# Values estimated by a neural network for known or invented materials (not first-principles results)

scandium phosphide in contact with diamond(110)
functional: ML-r2SCAN with HSE06 band edges
remark: this method failed a lab check
electron barrier: 4.2 eV

VAlO4 in P-1, triclinic, Nb atom occupying an O lattice site (Nb_O)
functional: ML-r2SCAN with HSE06 band edges
remark: further charges may be stable
transition level above valence band (+1/0): 3.5 eV

InAs0.5P0.5/Zn0.3125Mg0.6875Se on In0.5625Ga0.4375As(001)
functional: ML-HSE06 + SOC
remark: this method failed a lab check
hole barrier from the first layer into the second: 1.3 eV

BaK4I6 in Cmcm, orthorhombic
functional: ML-hybrid DFT (HSE06)
electronic permittivity: 3.0

Sc2Mn2S5 in P-4m2, tetragonal
functional: ML-r2SCAN+rVV10
formation energy: -1.7 eV per atom

Sr4P2O(001) covered by tungsten mononitride (10-10)
functional: ML-r2SCAN+rVV10 with HSE06 band edges
remark: this method failed a lab check
electron barrier: 1.0 eV

Si2TeS in Aem2
functional: ML-r2SCAN-L
predicted band gap: 0.0 eV

Be0.6Ge0.4O1.2N0.13–4H-SiC interface
functional: ML-r2SCAN with hybrid band edges
remark: a learned potential made the glass; this method failed a lab check
electron barrier: 0.5 eV

(211) ordered Ba0.5Sr1.5ScMoO6 surface in P4_2/mnm, tetragonal
functional: ML-DFT (r2SCAN)
surface energy: 1.3 J/m²

Cs2TeO3 in P321, trigonal, Ba atom occupying a Cs lattice site (Ba_Cs)
functional: ML-hybrid DFT (HSE06)
remark: further charges may be stable
transition level above valence band (+1/0): 3.8 eV

VCd2CsBr8 in P-3, trigonal
functional: ML-hybrid DFT (HSE06)
predicted band gap: 2.7 eV

MoCs2O2F4 in Ama2, orthorhombic
functional: ML-hybrid DFT (HSE06)
predicted band gap: 5.3 eV

CsNp4Br11 in Pmma, Br vacancy, in the growth that favours it most
functional: ML-r2SCAN+rVV10 with HSE06 band edges
remark: further charges may be stable
formation energy with Fermi level in mid gap: 0.9 eV

amorphous SiO2/HfO2 with a mixed-oxide dipole layer (50% Sc, 50% Nb)
functional: ML-DFT (r2SCAN)
remark: a learned potential made the glass; this method failed a lab check; the HfO2 is largely crystalline
threshold shift: -0.11 V

Sr7Si2Sb3O4F15 in P1
functional: ML-DFT (r2SCAN)
mean electron effective mass: 1.2 electron masses

CaGe in contact with Ga2AsP(110)
functional: ML-DFT (r2SCAN)
interface energy: -0.1 J/m²

GaNi in P2_13, cubic, Ga/Ni site exchange, charge: 0
functional: ML-DFT (r2SCAN)
energy to exchange two nearby atoms: 1.8 eV

(11-21) PrLiGe surface in P-62m, hexagonal
functional: ML-DFT (r2SCAN)
surface energy: 1.0 J/m²

zirconium nitride (100)/ML gallium telluride
functional: ML-r2SCAN+rVV10 with HSE06 band edges
remark: this method failed a lab check
electron barrier: 0.3 eV

Cu70Ta27Zn3 metallic glass
functional: ML-DFT (r2SCAN)
remark: a learned potential made the glass
density: 11.7 g/cm³

SiTcO4 in P2_12_12, orthorhombic
functional: ML-hybrid DFT (HSE06)
predicted band gap: 2.5 eV

La3Ga3TeO12 in R-3, interstitial La, in the growth that favours it most
functional: ML-r2SCAN+rVV10 with HSE06 band edges
remark: further charges may be stable
formation energy with Fermi level in mid gap: 5.8 eV

β-Al0.5In0.5GaO3/β-Ga2O3 on β-In0.25Ga1.75O3(010)
functional: an ML model of a dielectric-dependent hybrid + SOC
remark: this method failed a lab check
hole barrier from the first layer into the second: 0.2 eV

Hf5Ge3 in contact with zinc oxide (10-10)
functional: ML-r2SCAN with HSE06 band edges
remark: this method failed a lab check
electron barrier: -0.3 eV

(110) GaReV2 surface in Fm-3m, cubic
functional: ML-DFT-PBEsol
surface energy: 2.6 J/m²

Rb2SeCl6 in Fm-3m, (100) surface
functional: ML-DFT (r2SCAN)
ionization potential: 6.1 eV

lanthanum lutetium oxide/K0.5Ag0.5TaO3 on KNbO3(001)
functional: an ML model of a dielectric-dependent hybrid + SOC
remark: this method failed a lab check
hole barrier from the first layer into the second: 0.2 eV

SiO2(NO3)2·6H2O in Cmc2_1, orthorhombic
functional: ML-hybrid DFT (HSE06)
predicted band gap: 5.6 eV

(0001) NbNa2Br6 surface in R-3, rhombohedral
functional: ML-r2SCAN+rVV10
ionization potential: 5.8 eV

Co host with K solute at T = 750 K
functional: ML-DFT (r2SCAN)
free energy of segregation to grain boundaries: -1.9 eV

Fm-3m NdN(100) on R-3c LaAlO3(11-20)
functional: ML-r2SCAN+rVV10 with HSE06 band edges
remark: 4f levels left out
valence offset (film less substrate): 3.3 eV

In18Ge6Pd2W in P-62m, hexagonal
functional: ML-DFT (r2SCAN)
plasma frequency: 3.6 eV